Sr3Y3ScSe8 [R-3m] by ML-r²SCAN+rVV10 → energy of the lowest plasmon mode 1.2 eV
SrAg2Al6 [P4/mmm] by ML-DFT (r2SCAN) → energy of the lowest plasmon mode 13.0 eV
Sc12Mn4Al2Cu5Au15 [P4/mmm] by ML-DFT (r2SCAN) → energy of the lowest plasmon mode 12.3 eV
Ba3MgAu3 [C2/m] by ML-DFT (r2SCAN) → energy of the lowest plasmon mode 7.4 eV
Au6GaSn2 [C2/m] by ML-DFT (r2SCAN) → energy of the lowest plasmon mode 10.7 eV
Ti4Th2Nb2Ge [P-1] by ML-DFT (r2SCAN) → energy of the lowest plasmon mode 16.4 eV
Sr2MgAg3As4 [P-4m2] by ML-DFT (r2SCAN) → energy of the lowest plasmon mode 12.7 eV
HfWCAs [P-3m1] by ML-DFT (r2SCAN) → energy of the lowest plasmon mode 22.2 eV
AgRh2Zn9 [Cm] by ML-DFT (r2SCAN) → energy of the lowest plasmon mode 13.5 eV
TiGa11Co4Rh5 [P4/mmm] by ML-DFT (r2SCAN) → energy of the lowest plasmon mode 18.4 eV
Sr2La3Zn10Fe2Pd2 [P2] by ML-DFT (r2SCAN) → energy of the lowest plasmon mode 11.9 eV
HfTi2NbCu4 [Cmmm] by ML-DFT (r2SCAN) → energy of the lowest plasmon mode 15.0 eV
Hf6CoSb2 [P-62m] by ML-DFT (r2SCAN) → energy of the lowest plasmon mode 18.2 eV
YCo2Cu [R3m] by ML-DFT (r2SCAN) → energy of the lowest plasmon mode 11.8 eV
FePd2Ir [P4/mmm] by ML-DFT (r2SCAN) → energy of the lowest plasmon mode 19.0 eV
Zr7Ta28Ti7TeIr3 [R3] by ML-DFT (r2SCAN) → energy of the lowest plasmon mode 20.1 eV
Ir2Al4P3 [I-4m2] by ML-DFT (r2SCAN) → energy of the lowest plasmon mode 20.5 eV
Hf2Ir2N [R-3m] by ML-DFT (r2SCAN) → energy of the lowest plasmon mode 14.5 eV
Sc12Co2Pd3Rh [P4/mmm] by ML-DFT (r2SCAN) → energy of the lowest plasmon mode 12.2 eV
Li13In3Ga9Ru39 [P-6m2] by ML-DFT (r2SCAN) → energy of the lowest plasmon mode 14.9 eV
Fe2In5 [C2/m] by ML-DFT (r2SCAN) → energy of the lowest plasmon mode 12.5 eV
Y3IrPt3Si2 [P-62m] by ML-DFT (r2SCAN) → energy of the lowest plasmon mode 15.8 eV
BaAg4Zn6 [P-6m2] by ML-DFT (r2SCAN) → energy of the lowest plasmon mode 9.4 eV
Nd12Re5C15 [P-62m] by ML-DFT (r2SCAN) → energy of the lowest plasmon mode 14.5 eV